Learned estimates of DFT results for materials that may not exist (not first-principles results).

* TaMoN/Si(111) Schottky contact, with segregated O: ML-r2SCAN with HSE06 band edges (remark: this method failed a lab check) n-type barrier height 0.5 eV
* B17C7Fe72Ta4 metallic glass: ML-r²SCAN (remark: a learned potential made the glass) formation energy E_f 0.1 eV atom⁻¹
* a-Al0.58Ge0.42OxNy (N/(N+O) = 0.11): ML-r²SCAN (remark: a learned potential made the glass) energy of formation -2.5 eV atom⁻¹
* Sr2Bi2O5 (strontium bismuth oxide) (space group P21/m, No. 11), F incorporated on the O sublattice: ML-HSE (remark: further charges may be stable) E(+/0) - E_VBM 2.8 eV
* AlGeSe bilayer: ML-r2SCAN+rVV10 (remark: this method failed a lab check) work of adhesion (W_ad) 0.24 J m⁻²
* MoSSe monolayer (Se side down) on an As(0001) electrode: ML-r2SCAN+rVV10 unrelaxed work of adhesion 0.3 J m⁻²
* LaGaO3/La0.5Bi0.5ScO3 on SrTiO3(001): an ML model of a dielectric-dependent hybrid+SOC (remark: this method failed a lab check) CBO (second layer − the first layer) -1.0 eV
* CsLi3Cd2Ge2Te6S2 (space group P-1, No. 2), at 300 K: ML-r2SCAN+rVV10 isotopically pure lattice thermal conductivity 0.6 W m-1 K-1
* Pt2P3 (platinum phosphide) (space group R-3, No. 148), (0001) surface plane: ML-r²SCAN vacuum work function 5.1 eV
* Al2CoTe2Se2 (space group Pmc21, No. 26), As incorporated on the Se sublattice, in the growth that favours it most: ML-r2SCAN with HSE06 band edges (remark: further charges may be stable) defect formation enthalpy with the Fermi energy at midgap 0.7 eV
* InSe monolayer on a Pt(111) electrode: ML-r2SCAN+rVV10 with HSE06 band edges (remark: this method failed a lab check) n-type barrier height 0.7 eV
* CsPo2O6 (space group Fd-3m, No. 227), (1 1 0) surface plane: ML-r²SCAN CO adsorption energy (r2SCAN) -1.0 eV
* Bi(NO3)3 (space group P21/c, No. 14), (0 0 1) surface plane, from the bulk band edges: ML-r²SCAN ionization potential 8.7 eV
* Y-Sc-Cu compound YScCu4 (space group F-43m, No. 216), (1 1 0) surface plane: an ML model of the study of adsorption in HSE06 (starting from r2SCAN's structures) E_ads(H) from HSE06 -0.9 eV
* Y2ZnO4 (yttrium zinc oxide) (space group C2/m, No. 12), (0 0 1) surface plane: ML-r²SCAN surface energy 0.7 J m⁻²
* a-Ta0.6Nb0.2Bi0.2O2.3: ML-r2SCAN+rVV10 (remark: a learned potential made the glass) E-modulus 77 GPa